# Machine-learning estimates for possibly hypothetical materials (not simulated directly)

ML-r2SCAN, quasi-harmonic to first order predicts that U3Zn4Au9 [P6/mmm, hexagonal] has a mean linear thermal expansion at 300 K by r2SCAN of 15.0 10⁻⁶/K.